Estimated by a model fitted to DFT

Formula; Theory; Remark; Work of separation per unit area [J m⁻²]
CdCN2 (01-12) (R-3m) on top of ZrO2 (110) (Fm-3m); ML-estimated r2SCAN+rVV10; -; 1.69
Fm-3m YH2(111) on P-6m2 WC(10-10); ML-estimated r2SCAN+rVV10; -; 3.14
P4/mmm NbIr(110) on P63/mmc Zr3Al3C5(0001); ML-estimated r2SCAN+rVV10; -; 3.88
Fd-3m LaMg2(110) on Pm-3m YAg(110); ML-estimated r2SCAN+rVV10; -; 1.94
Ra (110) (Im-3m) on top of Ta6S (001) (C2/c); ML-estimated r2SCAN+rVV10; -; 1.67
Co2MnGa (100) (Fm-3m) on top of CoB (210) (Pnma); ML-estimated r2SCAN+rVV10; -; 4.91
YSi (001) (Cmcm) on top of BAs (110) (F-43m); ML-estimated r2SCAN+rVV10; this method failed a lab check: work of separation; 1.4
Cmcm HfGe2(021) on Pm-3m ScAl3(110); ML-estimated r2SCAN+rVV10; -; 2.47
Im-3m Ta(110) on P4/nmm PrSF(001); ML-estimated r2SCAN+rVV10; this method failed a lab check: work of separation; 2.27
ZrW2 (110) (Fd-3m) on top of IrO2 (101) (P42/mnm); ML-estimated r2SCAN+rVV10; -; 5.19
TaRu (110) (P4/mmm) on top of Hf2Si (101) (I4/mcm); ML-estimated r2SCAN+rVV10; -; 4.66
Zr (0001) (P63/mmc) on top of Fe2O3 (0001) (R-3c); ML-estimated r2SCAN+rVV10; this method failed a lab check: work of separation; 3.57